Within ML-r2SCAN meta-GGA, the (110) surface of Sr₆ZrO₈ (space group Fm-3m, cubic) (from the bulk band edges) is found to have a CBM depth below vacuum of -0.17 eV.

The (110) surface of Mg₂CoSbO₆ (space group Fm-3m, cubic) (from the bulk band edges) was studied in ML-HSE06 hybrid DFT, where its CBM depth below vacuum equals 4.87 eV.

Within ML-r2SCAN meta-GGA, the (10-10) surface of Y₂AgCuO₄ (space group P-6m2, hexagonal) (from the bulk band edges) is found to have a CBM depth below vacuum of 2.58 eV.

Within ML-HSE06 hybrid DFT, the (100) surface of K₂Tl₃Fe₅O₁₀ (space group P2₁, monoclinic) (from the bulk band edges) is found to have a CBM depth below vacuum of 2.08 eV.

Within ML-HSE06 hybrid DFT, the (011) surface of AgGaSeTe (space group I2₁2₁2₁, orthorhombic) (from the bulk band edges) is found to have a CBM depth below vacuum of 4.39 eV.

Within ML-r2SCAN meta-GGA, the (101) surface of BaCuTeF (space group P4/nmm) (from the bulk band edges) is found to have a CBM depth below vacuum of 2.04 eV.

The (11-1) surface of RaMnSb₂O₅ (space group P2₁/c, monoclinic) (from the bulk band edges) was studied in ML-r2SCAN+U, where its CBM depth below vacuum equals 2.15 eV.

The (010) surface of Y₂S₃ (space group C2/m, monoclinic) (from the bulk band edges) was studied in ML-HSE06 hybrid DFT, where its CBM depth below vacuum equals 3.13 eV.

The (010) surface of LiAcO2 (space group C2/c) (from the bulk band edges) was studied in ML-HSE06 hybrid DFT, where its CBM depth below vacuum equals -0.24 eV.

Within ML-r2SCAN+rVV10, the (110) surface of Te2SO7 (space group Pmn21) (from the bulk band edges) is found to have a CBM depth below vacuum of 3.85 eV.

Within ML-r2SCAN+rVV10, the (100) surface of Cu₂GeSeS₂ (space group Cmc2₁, orthorhombic) (from the bulk band edges) is found to have a CBM depth below vacuum of 4.60 eV.

The (100) surface of Y₂ZnSe₄ (space group Pnma, orthorhombic) (from the bulk band edges) was studied in ML-r2SCAN meta-GGA, where its CBM depth below vacuum equals 4.08 eV.